Formula & Space group & Functional & Remark & Result \\
\hline
TaNb12Cr3 & No. 139 & ML-r2SCAN & - & C13 117 GPa \\
Sr2(CN2)Ga2 & No. 12 & ML-r2SCAN+SOC & - & spin-orbit-induced spin splitting in the valence band 0.0 meV \\
Nb2CS & No. 194 & ML-r2SCAN & - & vibrational free energy at 200 K 42 meV per atom \\
Ta(110) bonded to Al-terminated V2AlC(0001) & - & ML-r2SCAN+rVV10 & this method failed a lab check & adhesion work (no more than twice the surface energy of the metal) 4.4 J m⁻² \\
Dy3YAg4Te8 & C222 & ML-r2SCAN shifted to the HSE06 gap & - & photovoltaic efficiency limit of a 0.5 μm film from direct optical transitions 16 % \\
Ga6Cu6Ag3Sn & No. 107 & ML-r2SCAN & - & interband contribution to ε2 at 0.5 eV 124 \\
CrMo3N2 & No. 99 & ML-PBEsol & - & density of states at the Fermi level 0.49 per eV per atom \\
BaNiN3 & No. 26 & ML-r2SCAN & - & net magnetic moment μ 0.00 μB per atom \\